# Output of a DFT surrogate for real and hypothetical materials

* perovskite CaHfS3: ML-r²SCAN negative ratio of transverse to axial strain 0.272
* Pd1 Rh1 Sc2 (Fm-3m): ML-r²SCAN negative ratio of transverse to axial strain 0.370
* TiPt2Al4 (R-3m): ML-r²SCAN negative ratio of transverse to axial strain 0.319
* Ba11ScZn2In10Pd4 (P-6m2): ML-r²SCAN negative ratio of transverse to axial strain 0.302
* LaIrMg (P63/mmc): ML-r²SCAN negative ratio of transverse to axial strain 0.362
* Ir1 Rh2 Ti1 (P4/mmm): ML-r²SCAN negative ratio of transverse to axial strain 0.262
* As3 Lu8 S4 Se1 (R-3m): ML-r²SCAN negative ratio of transverse to axial strain 0.235
* Nb1 Rh2 Zn1 (P4/mmm): ML-r²SCAN negative ratio of transverse to axial strain 0.342
* Co5 La12 S1 (C2/m): ML-r2SCAN+rVV10 negative ratio of transverse to axial strain 0.343
* Ga2 Pd3 Tl1 (R32): ML-r²SCAN negative ratio of transverse to axial strain 0.371
* Ba3 Ge2 Si3 Zn1 (R3m): ML-r²SCAN negative ratio of transverse to axial strain 0.221
* Zr3Mg2AgAu2In (Amm2): ML-r²SCAN negative ratio of transverse to axial strain 0.322
* In1 Pa1 Pt2 (Pnma): ML-r²SCAN negative ratio of transverse to axial strain 0.390
* Hf1 Mn1 O8 Ta2 (I-4m2): ML-r2SCAN+U negative ratio of transverse to axial strain 0.331
* Bi3 Cr2 I1 Ni1 O13 (Pmc21): ML-r²SCAN negative ratio of transverse to axial strain 0.252
* As1 Bi1 O3 (P21/c): ML-r²SCAN negative ratio of transverse to axial strain 0.206
* Cu1 Hf2 Sb3 (P-4m2): ML-r²SCAN negative ratio of transverse to axial strain 0.289
* Sr2NdTaO6 (C2/m): ML-r²SCAN negative ratio of transverse to axial strain 0.319
* Ge1 Hf1 Zr1 (P-62m): ML-r²SCAN negative ratio of transverse to axial strain 0.243
* Co1 Ga2 Sc3 (P4/mmm): ML-r²SCAN negative ratio of transverse to axial strain 0.257
* Ca1 Sr1 Te2 (P4/mmm): ML-r2SCAN+rVV10 negative ratio of transverse to axial strain 0.231
* In1 Rh2 V1 (P4/mmm): ML-r²SCAN negative ratio of transverse to axial strain 0.310
* La4N2Se3 (C2/m): ML-r2SCAN+rVV10 negative ratio of transverse to axial strain 0.284
* F2 Te1 (Pnn2): ML-r2SCAN+rVV10 negative ratio of transverse to axial strain 0.282
* CaCrAl11 (C2/m): ML-r²SCAN negative ratio of transverse to axial strain 0.242
* Au3 Bi4 Ca1 N2 Sc4 (Amm2): ML-r²SCAN negative ratio of transverse to axial strain 0.323
* Sr6Mg3Zn (P21/m): ML-r²SCAN negative ratio of transverse to axial strain 0.287
* As6 Cr2 Mn3 O24 Sn1 (P1): ML-r2SCAN+U negative ratio of transverse to axial strain 0.338
* Ni1 Sm1 Sn1 (Pnma): ML-r²SCAN negative ratio of transverse to axial strain 0.300
* Co6 Ru1 Y2 (Fm-3m): ML-r²SCAN negative ratio of transverse to axial strain 0.367
* Ga2 Hf1 La1 Pd2 (P-6m2): ML-r²SCAN negative ratio of transverse to axial strain 0.352
* N6 Sr7 Zr1 (Pbcn): ML-r²SCAN negative ratio of transverse to axial strain 0.284